Approximate values from a learned model for real and hypothetical materials (not calculations).

formula & functional & remark & work of adhesion W$_{ad}$ for rigid separation [J/m2] \\
\hline
crystalline WN/a-HfSiO$_4$ stack & ML-DFT-r2SCAN & a learned potential made the glass & 1.38 \\
Hf$_3$Tl/a-Al$_2$O$_3$ stack & ML-DFT-r2SCAN & a learned potential made the glass & 1.95 \\
Sr$_3$Al/a-ZrO$_2$ stack & ML-DFT-r2SCAN & a learned potential made the glass & 3.03 \\
crystalline W$_3$Ti/a-Al$_2$O$_3$ stack, interfacial oxygen 4.5 nm⁻² & ML-DFT-r2SCAN & a learned potential made the glass & 2.22 \\
Ru$_3$Ag/a-ZrO$_2$ stack, interfacial oxygen 4.5 nm⁻² & ML-DFT-r2SCAN & a learned potential made the glass & 2.29 \\
Cu$_3$Ga/a-HfO$_2$ stack & ML-DFT-r2SCAN & a learned potential made the glass & 0.99 \\
Ni$_3$Co/a-HfO$_2$ stack, interfacial oxygen 2 nm⁻² & ML-DFT-r2SCAN & a learned potential made the glass & 2.32 \\
crystalline Ta3Pt on amorphous Al2O3 & ML-DFT-r2SCAN & a learned potential made the glass & 3.25 \\